Machine-learning estimates, not calculations

Formula  Theory  Remark  Work of separation W_sep [J/m2]
TbHg(111) on top of CaCO3(0001)  ML-estimated r²SCAN+rVV10  this method failed a lab check: work of separation  1.3
TaRu(101) on top of CdZnTe2(112) [zincblende (110)]  ML-estimated r²SCAN+rVV10  this method failed a lab check: work of separation  1.89
orthorhombic BaTiO3(100) on top of CaF2(111)  ML-estimated r²SCAN+rVV10  -  0.55
Cmcm TaB(010) on P63/mmc MoS2(0001)  ML-estimated r²SCAN+rVV10  this method failed a lab check: work of separation  1.92
Nb2C(011) on top of Sn(100)  ML-estimated r²SCAN+rVV10  -  2.33
Pm-3m CuAu3(110) on P63/mmc Ru(0001)  ML-estimated r²SCAN+rVV10  -  3.25
Fe(110) on Li2O(111) (antifluorite structure)  ML-estimated r²SCAN+rVV10  this method failed a lab check: a work of adhesion's change between two substrates  0.77
Fm-3m Pt(110) on Fm-3m HgF2(111)  ML-estimated r²SCAN+rVV10  this method failed a lab check: work of separation  1.41
ScNi2(110) on top of LaPb3(100)  ML-estimated r²SCAN+rVV10  -  2.66
Ca(111)/YB2(10−11) (aluminium diboride type)  ML-estimated r²SCAN+rVV10  this method has passed no lab check, and failed one on pairs that react  1.65
Ni(111) on BN(0001) (layered boron nitride structure)  ML-estimated r²SCAN+rVV10  this method failed its lab check  0.39
Pd(111)/NiSi(111) (MnP type)  ML-estimated r²SCAN+rVV10  this method has passed no lab check, and failed one on pairs that react  4.04
Ru(10-10) on top of cubic GeTe(100)  ML-estimated r²SCAN+rVV10  this method failed a lab check: work of separation  3.03
NiAl(110) on top of ZrRh3(111)  ML-estimated r²SCAN+rVV10  -  4.01
Zr2Ni(101) on top of NbB2(0001)  ML-estimated r²SCAN+rVV10  -  5.75
Co2FeAl(100) on top of NiB(111)  ML-estimated r²SCAN+rVV10  -  4.68
TaNi2(001) on top of SrHg(100)  ML-estimated r²SCAN+rVV10  -  2.54
YB12(100) on top of In(110)  ML-estimated r²SCAN+rVV10  -  1.97
Pb(001)/CoSi2(110) (fluorite type)  ML-estimated r²SCAN+rVV10  this method has passed no lab check, and failed one on pairs that react  1.46
TaAs2(10-1) on top of BaAu2O4(112)  ML-estimated r²SCAN+rVV10  this method failed a lab check: work of separation  2.69
Zr(0001)/NbB(010) (CrB type)  ML-estimated r²SCAN+rVV10  this method has passed no lab check, and failed one on pairs that react  4.38
CdSnAs2(110) on top of SrBiO3(010)  ML-estimated r²SCAN+rVV10  -  1.46
AcH2(111) on top of Zr5Al3C(0001)  ML-estimated r²SCAN+rVV10  -  1.81
Ni3C(01-12) on top of Au(111)  ML-estimated r²SCAN+rVV10  -  3.3